Neural-network predictions (not calculations).

With ML-r2SCAN with HSE06's shift, we obtain for Hf0.51Zr0.35La0.14O1.29N0.43 glass (remark: a learned potential made the glass; this method failed a lab check) a predicted Tauc band gap of 3.62 eV. Calculations on migration of the Ba vacancy in tetragonal Ba2SnO4 (barium orthostannate) (I4/mmm) (ion charge: 2, path: the easiest) with ML-HSE06 on a learned potential's paths yield a migration energy of 1.67 eV.